Values estimated by a neural network for possibly hypothetical materials (not first-principles results)

[ML-r2SCAN] Sb₇PbO₁₂ (No. 205): E-modulus = 52 GPa
[ML-r2SCAN] C₁₄H₁₄O₂S (No. 7): E-modulus = 11.7 GPa
[ML-r2SCAN] RaIn₂Ga₃Ir₂O₁₃ (No. 157): E-modulus = 169 GPa
[ML-r2SCAN+U] Mn3AlAs3S2O16 (I-4): E-modulus = 99 GPa
[ML-r2SCAN] Hf₃Mg₂Sc₃Ir₃Pt₁₉ (No. 47): E-modulus = 264 GPa
[ML-r2SCAN+rVV10] Tl₂NbO₄Cl₃ (No. 11): E-modulus = 46.0 GPa
[ML-r2SCAN] Sn8Si4TeSe5O10 (P-1): E-modulus = 31.8 GPa
[ML-r2SCAN] Sc₃AlO (No. 221): E-modulus = 178 GPa
[ML-r2SCAN] LaFeGe₂Si (No. 107): E-modulus = 143 GPa
[ML-r2SCAN] Zr₁₅Al₈Sb₄P (No. 160): E-modulus = 167 GPa
[ML-r2SCAN] Ni₃MoO₄ (No. 221): E-modulus = 179 GPa
[ML-r2SCAN+U] CaTi2O4 (Pnma): E-modulus = 242 GPa
[ML-r2SCAN] RbPd₃Si₂ (No. 59): E-modulus = 61 GPa
[ML-r2SCAN+rVV10] CsRh4Ge3 (P4/nmm): E-modulus = 81 GPa
[ML-r2SCAN] CaMgAu6 (Fm-3m): E-modulus = 51 GPa
[ML-r2SCAN+rVV10] Sr₄ZnPd (No. 123): E-modulus = 32.4 GPa
[ML-r2SCAN+rVV10] LaTl₂Sb₂ (No. 63): E-modulus = 46.5 GPa
[ML-r2SCAN+rVV10] TlAl3As4 (Pmn21): E-modulus = 94 GPa
[ML-r2SCAN] YMn₂B₂ (No. 139): E-modulus = 243 GPa
[ML-r2SCAN] ordered Li₂NdZn₃Si₀.₅Ge₁.₅ (No. 191): E-modulus = 124 GPa
[ML-r2SCAN] SrH₂ (No. 62): E-modulus = 65 GPa
[ML-r2SCAN+U] Zn₂Tl₃O₈ (No. 212): E-modulus = 72 GPa
[ML-r2SCAN] PaCo₄In (No. 216): E-modulus = 107 GPa
[ML-r2SCAN] Mg₂Ta₂Ir₃ (No. 12): E-modulus = 180 GPa
[ML-PBEsol] Zn₁₂Ga₅Co₁₁Ir₂ (No. 123): E-modulus = 204 GPa
[ML-r2SCAN] Ta₂Ga₃ (No. 12): E-modulus = 210 GPa
[ML-r2SCAN] HgScAlSiO6 (C2): E-modulus = 145 GPa
[ML-r2SCAN+rVV10] Li₃Mg₂Pt₃ (No. 71): E-modulus = 111 GPa
[ML-r2SCAN] Y₂CoGa₃ (No. 8): E-modulus = 129 GPa
[ML-r2SCAN] TlLaTe₂ (No. 146): E-modulus = 33.6 GPa
[ML-r2SCAN] AgNi₄Au (No. 216): E-modulus = 182 GPa
[ML-r2SCAN] Y12Zr2Ru2S13 (Cmcm): E-modulus = 133 GPa